Estimated by a model fitted to DFT

α-quartz SiO2 (P3221), vacancy of O next to interstitial Fe by ML-predicted HSE -> binding energy (positive if they attract) (v_O(0) + Fe_i(-1) → v_O–Fe_i(-1)) 1.2 eV
rutile stannic oxide, defect pair of a Ba-on-Sn substitution and a Ga-on-Sn substitution by surrogate HSE -> binding energy (positive if they attract) (Ba_Sn(-2) + Ga_Sn(-1) → Ba_Sn–Ga_Sn(-3)) -0.45 eV
diamond cubic silicon (No. 227), defect pair of the O interstitial and the O interstitial by ML-estimated HSE -> binding energy (positive if they attract) (Fermi level at mid-gap) 0.64 eV
orthorhombic NiSi (nickel monosilicide) (No. 62), V(Si)-mediated Sn(Si) diffusion, orthorhombic by ML-r²SCAN -> migration barrier 1.87 eV
zinc-blende gallium antimonide, defect pair of a Fe-on-Ga substitution and a S-on-Sb substitution by ML-predicted HSE -> binding energy (positive if they attract) (Fe_Ga(-1) + S_Sb(+1) → Fe_Ga–S_Sb(0)) 0.62 eV
monoclinic hafnium dioxide, defect pair of a Lu-on-Hf substitution and a Sn-on-Hf substitution by ML-HSE (remark: shallow levels aren't counted) -> transition level above valence band (+1/0) 0.24 eV
sapphire (aluminium oxide), defect pair of a Sb-on-Al substitution and a vacancy on the O sublattice by surrogate HSE -> binding energy (positive if they attract) (Sb_Al(-1) + v_O(0) → Sb_Al–v_O(-1)) 2.65 eV
wurtzite gallium(III) nitride (No. 186), defect pair of a C-on-Ga substitution and a Ta-on-Ga substitution by surrogate HSE -> binding energy (positive if they attract) (Fermi level at the conduction band's bottom) 1.12 eV
tetragonal GeO2 (germanium oxide) (No. 136), Mo diffusing interstitially, rutile, +4 charge state by ML-estimated HSE -> migration barrier 1.98 eV
hexagonal lanthanum(III) oxide, defect pair of a Ga-on-La substitution and a P-on-La substitution by ML-predicted HSE -> binding energy (positive if they attract) (Ga_La(0) + P_La(0) → Ga_La–P_La(0)) 0.57 eV
cubic diamond (carbon), defect pair of substitutional Al and substitutional Lu by ML-predicted HSE -> binding energy (positive if they attract) (Fermi level at the valence band's top) 4.24 eV
B4 zinc(II) oxide, defect pair of a Sn-on-Zn substitution and the K interstitial by ML-predicted HSE (remark: shallow levels aren't counted) -> transition level below conduction band (+3/+2) 0.6 eV
tungstenite (tungsten disulphide) (No. 194), defect pair of a C-on-W substitution and the H interstitial by ML-predicted HSE -> binding energy (positive if they attract) (C_W(-1) + H_i(0) → C_W–H_i(-1)) 2.91 eV
monoclinic ZrO2 (zirconium oxide) (No. 14), Ag diffusing interstitially, monoclinic, neutral by estimated r²SCAN -> migration barrier 1.96 eV
monoclinic InGaZnO4 (IGZO) (No. 10), defect pair of an Al-on-In substitution and a Nb-on-Zn substitution, an ordered alloy by surrogate HSE -> binding energy (positive if they attract) (Fermi level at the conduction band's bottom) 0.08 eV
cubic yttrium(III) oxide (No. 206), defect pair of a Fe-on-Y substitution and a Si-on-Y substitution by ML-HSE -> binding energy (positive if they attract) (Fe_Y(+1) + Si_Y(+1) → Fe_Y–Si_Y(+2)) 0.52 eV